# Values estimated by a neural network for possibly hypothetical materials (not simulated directly)

We ran ML-r²SCAN with HSE06 band edges on N_Ge in TiPtGe [F-43m, #216] (remark: further charges may be stable) and found that its E(0/-1) - E_VBM is 0.55 eV.

When an I-42d AgGaS2(101)/I4/mmm Ba3In2O6(001) junction is calculated with ML-r²SCAN+rVV10 with HSE06 band edges, the valence band discontinuity ΔEv (positive if higher in AgGaS2) is 0.68 eV.

When amorphous TeO2-La2O3-TiO2-HfO2 (molar ratio 52.2:24.2:19.9:3.7) is calculated with ML-r²SCAN+rVV10 (remark: a learned potential made the glass), the volumetric mass density is 5.64 g/cm³.

We ran an ML model of a dielectric-dependent hybrid with spin–orbit coupling on AgTaO3/YInO3 on PbSnO3(001) (remark: this method failed a lab check) and found that its valence band discontinuity ΔEv (positive if higher in AgTaO3) is 0.54 eV.